Predictions of a model fitted to DFT for materials that may not exist (not simulated directly)

ML-DD-RSH-CAM run on calcium tantalum oxide CaTa2O6 [P42/mnm], point defect Ta_{Ca} (remark: further charges may be stable) finished: (1+/0) thermodynamic transition level above the valence band edge = 5.01 eV
ML-HSE run on Ba7GeN6 [Pbcn], N vacancy (remark: further charges may be stable) finished: (1+/0) thermodynamic transition level above the valence band edge = 1.82 eV
ML-r²SCAN with HSE06 band edges run on copper vanadium sulfide Cu3VS4 [P-43m], point defect Fe_{Cu} (remark: further charges may be stable) finished: (1+/0) thermodynamic transition level above the valence band edge = 0.57 eV
ML-HSE run on gallium nitride GaN [F-43m], point defect C_{N} (remark: further charges may be stable) finished: (1+/0) thermodynamic transition level above the valence band edge = 0.22 eV
ML-DD-RSH-CAM run on bismuth molybdenum oxide Bi10Mo3O24 [C2], point defect H_{i} (remark: further charges may be stable) finished: (1+/0) thermodynamic transition level above the valence band edge = 3.26 eV
ML-DD-RSH-CAM run on BaGeTeO6 [P-6c2], point defect V_{O} (remark: further charges may be stable) finished: (1+/0) thermodynamic transition level above the valence band edge = 3.82 eV
ML-HSE run on lanthanum vanadium oxide LaVO4 [I41/a], point defect v_{O} (remark: further charges may be stable) finished: (1+/0) thermodynamic transition level above the valence band edge = 3.84 eV
ML-HSE run on scandium sulfide Sc2S3 [Fddd], point defect As_{S} (remark: further charges may be stable) finished: (1+/0) thermodynamic transition level above the valence band edge = 0.64 eV
ML-HSE run on MgAlSbTe [R3m], point defect Te_{Sb} (remark: further charges may be stable) finished: (1+/0) thermodynamic transition level above the valence band edge = 2.11 eV
ML-r²SCAN with HSE06 band edges run on BaSn2O3 [C2/c], Sb on Sn's site (remark: further charges may be stable) finished: (1+/0) thermodynamic transition level above the valence band edge = 1.25 eV
ML-r²SCAN with HSE06 band edges run on RbCd2(HVO4)(VO4) [P-1], point defect C_{O} (remark: further charges may be stable) finished: (1+/0) thermodynamic transition level above the valence band edge = 2.98 eV
ML-HSE run on TlHg(NO2)3 [R3], point defect Tl_{i} (remark: further charges may be stable) finished: (1+/0) thermodynamic transition level above the valence band edge = 2.47 eV
ML-HSE run on beryllium mercury selenide BeHgSe2 [P-4m2], point defect Se_{i} (remark: further charges may be stable) finished: (1+/0) thermodynamic transition level above the valence band edge = 0.35 eV
ML-r²SCAN with HSE06 band edges run on silver copper oxide AgCu3O2 [R-3m], point defect S_{O} (remark: further charges may be stable) finished: (1+/0) thermodynamic transition level above the valence band edge = 0.04 eV
ML-HSE run on strontium calcium oxide SrCa2O3 [P-3m1], point defect F_{O} (remark: further charges may be stable) finished: (1+/0) thermodynamic transition level above the valence band edge = 5.06 eV
ML-r²SCAN+rVV10 with HSE06 band edges run on Zn8Hg4Se3S9 [R3m], point defect F_{S} (remark: further charges may be stable) finished: (1+/0) thermodynamic transition level above the valence band edge = 1.34 eV
ML-DD-RSH-CAM run on aluminum arsenide AlAs [F-43m], point defect O_{As} (remark: further charges may be stable) finished: (1+/0) thermodynamic transition level above the valence band edge = 1.02 eV
ML-HSE run on copper mercury aluminum telluride CuHg2AlTe4 [I-42m], point defect Cu_{i} (remark: further charges may be stable) finished: (1+/0) thermodynamic transition level above the valence band edge = 0.96 eV
ML-HSE run on t-LaNbO4, point defect C_{O} (remark: further charges may be stable) finished: (1+/0) thermodynamic transition level above the valence band edge = 3.41 eV
ML-r²SCAN with HSE06 band edges run on CdS [F-43m], Br on S's site (remark: further charges may be stable) finished: (1+/0) thermodynamic transition level above the valence band edge = 2.10 eV
ML-r²SCAN+rVV10 with HSE06 band edges run on Bi2Se2S [R-3m], point defect H_{i} (remark: further charges may be stable) finished: (1+/0) thermodynamic transition level above the valence band edge = 0.80 eV
ML-r²SCAN with HSE06 band edges run on scandium zirconium oxide Sc4Zr3O12 [R3], point defect Ga_{O} (remark: further charges may be stable) finished: (1+/0) thermodynamic transition level above the valence band edge = 3.99 eV
ML-HSE run on potassium lithium aluminum hydride K2LiAlH6 [R-3m], point defect Mg_{Li} (remark: further charges may be stable) finished: (1+/0) thermodynamic transition level above the valence band edge = 3.60 eV
ML-HSE run on barium magnesium sulfide BaMg2S3 [P-3m1], point defect F_{S} (remark: further charges may be stable) finished: (1+/0) thermodynamic transition level above the valence band edge = 2.92 eV